KNbB2O6 (Pna21) by ML-r2SCAN meta-GGA -> compression modulus 46.1 GPa
GdBiO3 (P21/m, No. 11) by ML-r2SCAN meta-GGA -> average lattice thermal conductivity κ_L at 300 K without isotope scattering (Boltzmann transport equation, r2SCAN) 4.6 W/(m·K)
interface between Al3Sc(111) and orthorhombic perovskite-structured NaTaO3(001) by ML-r²SCAN+rVV10 with HSE06 band edges -> n-type SBH -0.04 eV
ZrTi2Au9 (R-3m, No. 166) by ML-r2SCAN meta-GGA -> intrinsic resistivity at 300 K 56 μΩ-cm
amorphous Hf69Ti31 oxide by ML-r²SCAN+rVV10 (remark: a learned potential made the glass) -> elastic modulus 143 GPa
Rb4LaAgTe2Se2 (P4/nmm, No. 129) by ML-r²SCAN+rVV10 (remark: without LO-TO splitting) -> highest-frequency Γ mode without LO–TO splitting 173 cm^-1
BaBr2F8 (I-4, No. 82) by ML-r2SCAN meta-GGA -> electronic dielectric constant 2.53
Ti3Al5 (P4/mmm, No. 123), Al_Ti–Ti_Al double antisite, charge: 0 by ML-r2SCAN meta-GGA -> formation energy of a pair of neighbouring anti-site defects 1.07 eV
MgTlP (P21/m, No. 11), temperature: 300 by ML-r2SCAN meta-GGA -> average lattice thermal conductivity κ_L at 300 K without isotope scattering (Boltzmann transport equation, r2SCAN) 1.43 W/(m·K)
Zn2Ni2O5 (Pc, No. 7) by ML-r²SCAN+U -> ΔE_f -1.24 eV per atom
IrAu2Zn8 (R-3, No. 148) by ML-r2SCAN meta-GGA -> ΔE_f -0.20 eV per atom
Li3SnHg3B4As3S19 (P-1) by ML-r2SCAN meta-GGA -> high-frequency dielectric constant ε_∞ (r2SCAN) 5.71
Y4MnNi3O12 (P21/c) by ML-HSE06 hybrid DFT -> predicted bandgap energy 0.24 eV
CaAc2AgSbPb4Se10 (Cc, No. 9) by ML-r²SCAN+rVV10 -> G-modulus 21.7 GPa
TaC on ZnO(10-10) by ML-r2SCAN meta-GGA -> interfacial energy -0.13 J m⁻²
Li5Si3 (I4/mcm), Si and Li on each other's sites, charge: 0 by ML-r2SCAN meta-GGA -> formation energy of a pair of neighbouring anti-site defects 1.60 eV
Si0.8125Ge0.1875/Si0.375Ge0.625 heterojunction (substrate: Si0.75Ge0.25(001)) by ML-HSE06 + SOC (remark: this method failed a lab check) -> conduction band offset (second layer relative to the first layer) 0.23 eV
GaAs0.6875P0.3125/GaAs0.375P0.625 on Ge(110) by ML-HSE06 + SOC (remark: this method failed a lab check) -> valence band offset (first layer relative to the second layer) 0.09 eV
interface between Zn(0001) and scheelite-structured HfGeO4(001) by ML-r²SCAN+rVV10 with HSE06 band edges -> n-type SBH 1.32 eV
amorphous Al–K–Si–O (19.9 at.% Al, 11.4 at.% K, 11 at.% Si and 57.6 at.% O) by ML-r²SCAN+rVV10 (remark: a learned potential made the glass) -> mass density 2.40 g/cm^3
TlAsSe2 (P-3m1) by ML-r²SCAN+rVV10 -> G-modulus 16.9 GPa
HfTi2PtO8 (R3, No. 146) by ML-HSE06 hybrid DFT -> electronic dielectric constant 5.89
amorphous LaSiTe (atomic ratio La:Si:Te = 7:36:57) by ML-r²SCAN+rVV10 (remark: a learned potential made the glass) -> formation energy per atom -0.12 eV per atom
Al2SeS2 (I41md), S and Se on each other's sites, charge: 0 by ML-r²SCAN+rVV10 -> formation energy of a pair of neighbouring anti-site defects 0.15 eV
Ta5Al3B2Se2S3 (Fmm2, No. 42) by ML-r2SCAN meta-GGA -> G-modulus 60 GPa
TmTl(111) [Pm-3m] contact to Rb2S(111) [Fm-3m] by ML-r²SCAN+rVV10 with HSE06 band edges (remark: this method failed a lab check; 4f levels left out) -> n-type SBH -0.09 eV
RuAl on 4H-SiC(000-1) by ML-r²SCAN with HSE06 band edges (remark: this method failed a lab check) -> n-type SBH 2.08 eV
interface between Hf(0001) and rock salt-structured MgO(110) by ML-r²SCAN+rVV10 with HSE06 band edges -> n-type SBH 2.21 eV
Ca2YAgAsBr5 (P-3m1, No. 164) by ML-r²SCAN+rVV10 -> hole effective mass 0.85 m_e
amorphous Sr0.5Ti0.5O0.91P0.39 on GaN by ML-r²SCAN with hybrid band edges (remark: a learned potential made the glass; this method failed a lab check) -> conduction band offset (insulator relative to the semiconductor) 1.31 eV
Li8SnO6 (R-3, No. 148) by ML-r2SCAN meta-GGA -> predicted bandgap energy 4.86 eV
Al(ONi)2Br·2H2O (C2/c, No. 15) by ML-r²SCAN+rVV10 (remark: without LO-TO splitting) -> highest-frequency Γ mode without LO–TO splitting 3746 cm^-1